Surrogate-model predictions

{"formula": "gallium arsenide", "case": "Na–Se complex (NaGa–SeAs)", "xc": "estimated HSE06 hybrid DFT", "binding energy of the complex (energy released on pairing) for (Na(Ga)–Se(As))′ formed from Na(Ga)′′ + Se(As)^{•} [eV]": 1.08}
{"formula": "4H-silicon carbide", "case": "vacancy–Cu complex (V(C)–Cu(i))", "xc": "estimated HSE06 hybrid DFT", "remark": "shallow levels aren't counted", "(+2/+1) level relative to the valence band maximum [eV]": 0.92}
{"formula": "bixbyite scandium oxide", "case": "Ga–N complex (GaO–NO)", "xc": "ML-estimated HSE06 hybrid DFT", "binding energy of the complex (energy released on pairing) for (Ga(O)–N(O))′′ formed from Ga(O)′ + N(O)′ [eV]": 0.29}
{"formula": "hexagonal lanthanum oxide", "case": "Al–Ba complex (AlLa–BaLa)", "xc": "ML-predicted HSE06 hybrid DFT", "binding energy of the complex (energy released on pairing) for (Al(La)–Ba(La))′ formed from Al(La)^{×} + Ba(La)′ [eV]": 0.28}
{"formula": "germanium", "case": "H–Si complex (HGe–SiGe)", "xc": "ML-predicted HSE06 hybrid DFT", "binding energy of the complex (energy released on pairing) for (H(Ge)–Si(Ge))′′′ formed from H(Ge)′′′ + Si(Ge)^{×} [eV]": -0.02}
{"formula": "monoclinic hafnium oxide", "case": "Ni–Cu complex (Ni(Hf)–Cu(i))", "xc": "ML-HSE06 hybrid DFT", "binding energy of the complex (energy released on pairing) for (Ni(Hf)–Cu(i))′ formed from Ni(Hf)′′ + Cu(i)^{•} [eV]": 1.33}
{"formula": "gallium nitride", "case": "Fe(i) diffusion, q=+3", "xc": "ML-estimated r2SCAN meta-GGA", "migration barrier [eV]": 1.51}
{"formula": "alpha-alumina", "case": "In–H complex (In(Al)–H(i))", "xc": "ML-predicted HSE06 hybrid DFT", "binding energy of the complex (energy released on pairing) for (In(Al)–H(i))′ formed from In(Al)^{×} + H(i)′ [eV]": 0.57}
{"formula": "zinc-blende ZnS", "sg": "F-43m", "case": "Na on Zn's site next to O on S's site", "xc": "ML-predicted HSE06 hybrid DFT", "binding energy of the complex (energy released on pairing) for (Na(Zn)–O(S))^{×} formed from Na(Zn)′ + O(S)^{•} [eV]": 1.36}
{"formula": "cassiterite (tin dioxide)", "case": "Nb–Na complex (Nb(Sn)–Na(i))", "xc": "estimated HSE06 hybrid DFT", "binding energy of the complex (energy released on pairing) for (Nb(Sn)–Na(i))^{••} formed from Nb(Sn)^{•} + Na(i)^{•} [eV]": -0.25}
{"formula": "magnesium oxide", "case": "Be–Sn complex (BeMg–SnMg)", "xc": "ML-predicted HSE06 hybrid DFT", "binding energy of the complex (energy released on pairing) for (Be(Mg)–Sn(Mg))^{••} formed from Be(Mg)^{×} + Sn(Mg)^{••} [eV]": 0.42}
{"formula": "aluminum nitride", "case": "Fe–Al complex (Fe(Al)–Al(i))", "xc": "ML-estimated HSE06 hybrid DFT", "binding energy of the complex (energy released on pairing) for (Fe(Al)–Al(i))′ formed from Fe(Al)′ + Al(i)^{×} [eV]": 1.86}
{"formula": "indium phosphide", "case": "Mo–Li complex (Mo(In)–Li(i))", "xc": "surrogate HSE06 hybrid DFT", "remark": "shallow levels aren't counted", "(+1/0) level relative to the valence band maximum [eV]": 0.95}
{"formula": "c-boron arsenide", "case": "Hf–Li complex (HfB–LiB)", "xc": "ML-estimated HSE06 hybrid DFT", "binding energy of the complex (energy released on pairing) for (Hf(B)–Li(B))′ formed from Hf(B)^{•} + Li(B)′′ [eV]": 1}
{"formula": "garnet YAG", "sg": "Ia-3d, No. 230", "case": "Cl(i) diffusion, q=+3", "xc": "surrogate r2SCAN meta-GGA", "migration barrier [eV]": 1.49}
{"formula": "HZO", "sg": "Pc, No. 7", "case": "W–Li complex (W(Zr)–Li(i)), ordered alloy structure", "xc": "ML-HSE06 hybrid DFT", "remark": "shallow levels aren't counted", "(−3/−5) level's depth below the conduction band minimum [eV]": 0.2}
{"formula": "rutile (titanium dioxide)", "case": "As–Na complex (AsO–NaTi)", "xc": "surrogate HSE06 hybrid DFT", "binding energy of the complex (energy released on pairing) for (As(O)–Na(Ti))^{••} formed from As(O)^{•••••} + Na(Ti)′′′ [eV]": 1.56}
{"formula": "cubic boron nitride", "case": "Nb–O complex (NbB–ON)", "xc": "estimated HSE06 hybrid DFT", "binding energy of the complex (energy released on pairing) for (Nb(B)–O(N))′′ formed from Nb(B)′ + O(N)′ [eV]": 3.28}
{"formula": "zinc telluride", "case": "V(Zn)-mediated Sb(Zn) diffusion, q=+1", "xc": "ML-r2SCAN meta-GGA", "migration barrier [eV]": 1.68}
{"formula": "zinc oxide", "case": "Cu–Ni complex (CuZn–NiZn)", "xc": "estimated HSE06 hybrid DFT", "binding energy of the complex (energy released on pairing) for (Cu(Zn)–Ni(Zn))′ formed from Cu(Zn)^{×} + Ni(Zn)^{×} + e⁻ [eV]": 0.13}
{"formula": "silicon", "case": "Ge–Pt complex (GeSi–PtSi)", "xc": "estimated HSE06 hybrid DFT", "binding energy of the complex (energy released on pairing) for (Ge(Si)–Pt(Si))^{•} formed from Ge(Si)^{×} + Pt(Si)^{•} [eV]": 0.06}
{"formula": "IGZO", "sg": "P2/m, No. 10", "case": "La–Re complex (LaZn–ReGa), ordered alloy structure", "xc": "ML-predicted HSE06 hybrid DFT", "binding energy of the complex (energy released on pairing) for (La(Zn)–Re(Ga))^{••••} formed from La(Zn)^{•} + Re(Ga)^{•••} [eV]": -0.81}
{"formula": "sinoite (disilicon dinitride oxide)", "case": "Be–Zn complex (BeSi–ZnSi)", "xc": "ML-predicted HSE06 hybrid DFT", "binding energy of the complex (energy released on pairing) for (Be(Si)–Zn(Si))′′ formed from Be(Si)′ + Zn(Si)′ [eV]": 0.14}
{"formula": "ZrSiO4", "sg": "I41/amd", "case": "Re on Si's site next to a vacancy of Zr", "xc": "ML-estimated HSE06 hybrid DFT", "remark": "shallow levels aren't counted", "(−3/−4) level's depth below the conduction band minimum [eV]": 0.91}